# Estimates from a network trained on simulations for possibly hypothetical materials

Task: estimate the ML-DFT-r2SCAN result for Cu2Ru2Ga in P4/mbm.
Answer: charge-current spin polarization Pj 13 %

Q: What does ML-r2SCAN shifted to the HSE06 gap give for Mn2Nb2O7 in C2/m?
A: The double refraction for 589 nm light is 0.093.

Task: estimate the ML-DFT-r2SCAN result for BaZr2Si2 in P6_3/mmc.
Answer: largest principal plasma frequency 3.27 eV

Task: estimate the ML-DFT-r2SCAN result for a neutral vacancy on the zinc sublattice (V_{Zn}) in BaPd2Zn2 in Fddd.
Answer: M_tot(with vacancy) − M_tot(pristine) 0.002 μB

Q: What does ML-r2SCAN+rVV10 give for Zn4RhO2 in Cmcm?
A: The interband part of Im ε(ω) at a photon energy of 3 eV is 7.72.

Task: estimate the ML-DFT-r2SCAN result for Sr2HgO3 in Fdd2.
Answer: piezoelectric coefficient d33 maximized over crystal orientation 4.7 pC/N

Q: What does ML-DFT-r2SCAN give for the (001) facet of Pr2Mn3Sb4Se12 in P-1 (from the bulk band edges) (remark: 4f levels left out)?
A: The electron affinity (EA) is 4.20 eV.

Q: What does ML-r2SCAN+rVV10 give for Ba4Y2S4O3 in P-6m2?
A: The estimated band gap volume deformation potential is 0.87 eV.

Task: estimate the ML-DFT-r2SCAN result for SrHf(BO3)2 in R-3.
Answer: effective electron mass in the c direction 3.1 m_e

Task: estimate the ML-DFT-r2SCAN result for ZrCuIn in P-62m.
Answer: spectral reflectance R(λ) at 633 nm 52.3 %

Q: What does ML-DFT-r2SCAN give for Co3LaCrO6 in R-3c (at 300 K)?
A: The anharmonic phonon linewidth as a percentage of phonon frequency (weighted by heat capacity) is 2.14.

Q: What does ML-DFT-r2SCAN give for In3Ga11Fe2Tc6Rh3 in I4mm?
A: The A^U is 0.249.